Properties predicted by machine learning

compound  symmetry  case  method  remark  result
copper zinc germanium selenide (001)/SrBiO$_3$(10$\bar{1}$) heterojunction  -  -  ML-r2SCAN+rVV10 with HSE06 band edges  -  valence band offset of Cu$_2$ZnGeSe$_4$ with respect to SrBiO$_3$ 0.4 eV
Hf$_{11}$Sc$_7$N$_{13}$  P$\bar{3}$m1  -  ML-r2SCAN  -  modulus of rigidity (G) 125 GPa
Ra$_3$TeO$_6$  P$\bar{1}$  -  ML-r2SCAN  -  valence-band hole effective mass 5 m0
La$_3$TiSe$_6$  Cmc2$_1$  -  ML-r2SCAN+rVV10  -  E$_f$ -2.1 eV/atom
TiVIn$_{10}$Cu  P$\bar{1}$  -  ML-r2SCAN  -  plasma frequency 3.1 eV
amorphous gallium barium oxynitride (Ba/(Ga+Ba) = 0.12, N/(N+O) = 0.35)  -  -  ML-r2SCAN  a learned potential made the glass  dielectric constant κ (static) 13
amorphous Ge$_{23}$As$_9$Sb$_{20}$Te$_{48}$  -  -  ML-r2SCAN+D3  a learned potential made the glass  estimated bandgap energy with band tails omitted 1.0 eV
Na$_4$BeN$_2$  R$\bar{3}$m  -  ML-r2SCAN  -  effective mass of electrons 0.3 m0
KTaN$_2$  R$\bar{3}$m  neutral N vacancy (V$_\text{N}$), N-rich  ML-r2SCAN  -  E$_{form}$ 3.0 eV
germanium monosulfide (001)/titanium dioxide (001) (P4$_2$/nmc) heterojunction  -  -  ML-r2SCAN+rVV10 with HSE06 band edges  -  valence band offset of GeS with respect to TiO$_2$ 3.2 eV
silicon diselenide (010)/cadmium germanium arsenide (101) heterojunction, fit 2  -  -  ML-r2SCAN+rVV10 with HSE06 band edges  -  valence band offset of SiSe$_2$ with respect to CdGeAs$_2$ -1.6 eV
nickel(111)/YLF(112)  -  -  ML-r2SCAN+rVV10 with HSE06 band edges  -  n-type Schottky barrier 4.2 eV